EuBr2 (space group Fm-3m) by ML-r2SCAN+rVV10 -> electron band mass 0.55 m0
S18 Sr1 V13 (space group P2_1, no. 4) by ML-r2SCAN+U -> electron band mass 10.6 m0